compound; functional; remark; E-modulus [GPa]
Si–Se–S glass (10 at.% Si, 83 at.% Se and 7 at.% S); ML-r²SCAN+rVV10; a learned potential made the glass; 11.4
Al0.28Ta0.27Ti0.24La0.21Ox glass; ML-r²SCAN+rVV10; a learned potential made the glass; 105
Ge–As–Se–S glass (38 at.% Ge, 14 at.% As, 36 at.% Se and 12 at.% S); ML-r²SCAN+rVV10; a learned potential made the glass; 27.3
Bi–Sb–Te glass (56 at.% Bi, 17 at.% Sb and 27 at.% Te); ML-r²SCAN+rVV10; a learned potential made the glass; 27.2
amorphous Co70Al26B4; ML-r2SCAN; "a learned potential made the glass; the modulus is about 15% above a fully relaxed glass's"; 154
Si–Sb–Te–Se glass (11 at.% Si, 21 at.% Sb, 48 at.% Te and 20 at.% Se); ML-r²SCAN+rVV10; a learned potential made the glass; 17.2
Co–C–H glass (23 at.% Co, 51 at.% C and 26 at.% H, ρ = 2.823 g/cm³); ML-r²SCAN+rVV10; a learned potential made the glass; 400
amorphous La63Mo37 oxide; ML-r²SCAN+rVV10; a learned potential made the glass; 65
silicon-nitrogen glass (95 at.% Si and 5 at.% N, ρ = 2.257 g/cm³); ML-r²SCAN+rVV10; a learned potential made the glass; 114
non-crystalline Cu–Ge–P (77 at.% Cu, 12 at.% Ge and 11 at.% P); ML-r²SCAN+rVV10; a learned potential made the glass; 81
amorphous Ti37W23Al23Ga17 oxide; ML-r²SCAN+rVV10; a learned potential made the glass; 84
Y0.56Si0.35Al0.09Ox glass; ML-r²SCAN+rVV10; a learned potential made the glass; 102
ZrMgOx glass (Zr:Mg = 82:18); ML-r²SCAN+rVV10; a learned potential made the glass; 139
non-crystalline Ni–Nb–Mo (80 at.% Ni, 11 at.% Nb and 9 at.% Mo); ML-r2SCAN; "a learned potential made the glass; the modulus is about 15% above a fully relaxed glass's"; 137
amorphous Si83Y17 oxynitride with 72% N; ML-r²SCAN+rVV10; a learned potential made the glass; 179
As–Te–S glass (42 at.% As, 24 at.% Te and 34 at.% S); ML-r²SCAN+rVV10; a learned potential made the glass; 17.3